Surrogate-model predictions

Calculations on a substitutional Zr impurity at the Si site adjacent to a substitutional Nb impurity at the Si site in beta-Si₃N₄ with estimated HSE06 (remark: shallow levels aren't counted) yield a (−1/0) acceptor level below the conduction band of 1.93 eV.

Calculations on a substitutional P impurity at the Si site adjacent to a substitutional C impurity at the O site in HfSiO₄ (space group I4₁/amd, no. 141) with surrogate HSE06 yield a complex binding energy ((C(O)-P(Si))⁻³ from C(O)⁻² + P(Si)⁻¹, positive = bound) of 0.34 eV.

With ML-HSE06, we obtain for In on Ge's site next to Mn on Ge's site in diamond-cubic Ge (space group Fd-3m) a complex binding energy (neutral pair from neutral constituents, positive = bound) of 0.76 eV.

With ML-HSE06, we obtain for the Na interstitial adjacent to a substitutional P impurity at the Ge site in tetragonal GeO₂ (remark: shallow levels aren't counted) a (0/+2) transition level above the valence band of 3.09 eV.

Calculations on interstitial B (Bᵢ) diffusion in zinc-blende CdTe (space group F4̄3m, no. 216) (-1 charge state) with ML-r2SCAN yield a migration barrier of 0.77 eV.

Calculations on a substitutional Ca impurity at the Si site adjacent to a substitutional Be impurity at the Zr site in zircon (ZrSiO₄) with ML-predicted HSE06 (remark: shallow levels aren't counted) yield a (+1/+2) double donor level above the valence band of 0.23 eV.

Calculations on the Cu interstitial adjacent to a substitutional Te impurity at the Se site in 2H-WSe₂ with surrogate HSE06 (remark: shallow levels aren't counted) yield a (0/+1) donor level above the valence band of 1.35 eV.

With ML-HSE06, we obtain for the Ni interstitial adjacent to a substitutional F impurity at the N site in wurtzite GaN (space group P6₃mc, no. 186) (remark: shallow levels aren't counted) a (+2/+3) triple donor level above the valence band of 0.38 eV.

Calculations on the Co interstitial adjacent to a substitutional Pt impurity in diamond cubic Si (space group Fd3̄m, no. 227) with ML-predicted HSE06 yield a complex binding energy ((Pt(Si)-Coᵢ)⁻¹ from Pt(Si)⁻¹ + Coᵢ⁰, positive = bound) of 1.22 eV.

Calculations on a substitutional Re impurity at the Zr site adjacent to a substitutional Ge impurity at the Zr site in monoclinic ZrO₂ (space group P2₁/c, no. 14) with ML-HSE06 yield a complex binding energy ((Ge(Zr)-Re(Zr))⁻¹ from Ge(Zr)⁻² + Re(Zr)⁺¹, positive = bound) of 0.52 eV.

With estimated HSE06, we obtain for a substitutional Y impurity at the Si site adjacent to a substitutional Sn impurity at the Si site in α-quartz SiO₂ (space group P3₂21, no. 154) a complex binding energy ((Sn(Si)-Y(Si))⁺¹ from Sn(Si)⁰ + Y(Si)⁺¹, positive = bound) of 0.48 eV.

With ML-predicted HSE06, we obtain for the C self-interstitial adjacent to a substitutional Sb impurity in C (space group Fd3̄m, no. 227) (remark: shallow levels aren't counted) a (+1/+2) double donor level above the valence band of 0.09 eV.

With ML-estimated HSE06, we obtain for a substitutional Zn impurity at the Y site adjacent to a substitutional S impurity at the O site in bixbyite Y₂O₃ (remark: shallow levels aren't counted) a (+1/+3) transition level above the valence band of 1.57 eV.

With ML-HSE06, we obtain for a substitutional Hf impurity at the Al site adjacent to a substitutional F impurity at the As site in cubic AlAs (remark: shallow levels aren't counted) a (+1/+2) double donor level above the valence band of 0.41 eV.

Calculations on interstitial Co next to interstitial Co in zinc-blende GaAs (space group F-43m) with ML-predicted HSE06 yield a complex binding energy ((Coᵢ-Coᵢ)⁰ from Coᵢ⁺¹ + Coᵢ⁺¹ + 2 e⁻, positive = bound) of -0.04 eV.

Calculations on interstitial In (Inᵢ) diffusion in monoclinic HfO₂ (space group P2₁/c, no. 14) (+3 charge state) with surrogate HSE06 yield a migration barrier of 2.39 eV.

Calculations on the Be interstitial adjacent to a substitutional P impurity at the C site in 4H-SiC with ML-estimated HSE06 yield a complex binding energy (neutral pair from neutral constituents, positive = bound) of 0.34 eV.

With estimated HSE06, we obtain for F on O's site next to La on Be's site in wurtzite BeO (space group P63mc) a complex binding energy ((F(O)-La(Be))⁰ from F(O)⁻¹ + La(Be)⁺¹, positive = bound) of 3.4 eV.

Calculations on a substitutional Hf impurity at the Sc site adjacent to a substitutional B impurity at the Sc site in cubic Sc₂O₃ (space group Ia3̄, no. 206) with ML-HSE06 yield a complex binding energy (neutral pair from neutral constituents, positive = bound) of 0.57 eV.

With ML-estimated HSE06, we obtain for interstitial Mo (Moᵢ) diffusion in anatase TiO₂ (space group I4₁/amd, no. 141) (+6 charge state) a migration barrier of 2.38 eV.

Calculations on a substitutional Y impurity at the Zr site adjacent to a substitutional Fe impurity at the Zr site in HfZrO₄ (space group Pc, no. 7) (an ordered alloy) with estimated HSE06 (remark: shallow levels aren't counted) yield a (−5/−4) transition level above the valence band of 5.57 eV.

With estimated HSE06, we obtain for a substitutional C impurity at the O site adjacent to a substitutional Al impurity at the La site in A-type La₂O₃ a complex binding energy (neutral pair from neutral constituents, positive = bound) of 1 eV.

Calculations on diffusion of the La(N)-v(N) complex in rock-salt ZrN (space group Fm3̄m, no. 225) with ML-estimated r2SCAN yield a migration barrier of 3.93 eV.

Calculations on the vanadium interstitial adjacent to a substitutional N impurity at the Ge site in zinc-blende SiGe (space group F4̄3m, no. 216) (an ordered alloy) with estimated HSE06 yield a complex binding energy (EF at the CBM, positive = bound) of 1.58 eV.

With surrogate HSE06, we obtain for interstitial Mo (Moᵢ) diffusion in zinc-blende ZnSe (space group F4̄3m, no. 216) (neutral) a migration barrier of 0.95 eV.

With ML-estimated r2SCAN, we obtain for interstitial H (Hᵢ) diffusion in bulk 2H-MoS₂ (space group P6₃/mmc, no. 194) (+1 charge state) a migration barrier of 0.55 eV.

Calculations on diffusion of the C(O)-v(O) complex in β-Ga₂O₃ (space group C2/m, no. 12) (-2 charge state) with estimated HSE06 yield a migration barrier of 3.66 eV.

Calculations on a substitutional Te impurity at the P site adjacent to a substitutional Ca impurity at the Ga site in zinc-blende GaP with surrogate HSE06 yield a complex binding energy ((Ca(Ga)-Te(P))⁰ from Ca(Ga)⁻¹ + Te(P)⁺¹, positive = bound) of 0.42 eV.

With surrogate HSE06, we obtain for diffusion of the C(Al)-v(Al) complex in corundum Al₂O₃ (space group R3̄c, no. 167) (-2 charge state) a migration barrier of 2.62 eV.

Calculations on a substitutional C impurity at the S site adjacent to a substitutional C impurity at the S site in zinc-blende ZnS (space group F4̄3m, no. 216) with ML-HSE06 (remark: shallow levels aren't counted) yield a (−1/0) acceptor level above the valence band of 1.8 eV.

With ML-predicted HSE06, we obtain for a substitutional Te impurity at the O site adjacent to a substitutional P impurity at the In site in cubic In₂O₃ (remark: shallow levels aren't counted) a (+2/+4) transition level above the valence band of 0.88 eV.

With ML-HSE06, we obtain for Cd on Mg's site next to Cu on Mg's site in MgO (space group Fm-3m) (remark: shallow levels aren't counted) a (+1/+2) double donor level above the valence band of 0.56 eV.